Surrogate-model predictions for possibly hypothetical materials:

[ML-DFT-HSE06] NH4VP2O7 [P2_1/c]: estimated band gap = 3.29 eV